Neural-network predictions for real and hypothetical materials

Crystal & Space group & Theory & Remark & Result \\
\hline
orthorhombic NaFe(SO4)2 & Pnma & ML-r2SCAN+U and HSE06 & - & static relative permittivity 8.7 \\
SnO2(110) (rutile structure) with a Ce(001) overlayer & - & ML-r2SCAN+rVV10 with HSE06 band edges & - & Schottky barrier to the conduction band -0.60 eV \\
Ac3Au3Ge4 & I-43d & ML-r2SCAN, quasi-harmonic to first order & - & mean linear thermal expansion coefficient at 300 K from r2SCAN 16.0 ppm/K \\
amorphous As40Y34Sr26 oxide & - & ML-r2SCAN & a learned potential made the glass & predicted energy gap including band tails 3.77 eV \\